Estimates from a network trained on simulations for materials that may not exist (not calculations)

MgHfCuIn intermetallic in P4mm, (100)-oriented surface
functional: ML-r²SCAN
E_surf: 1.40 J/m2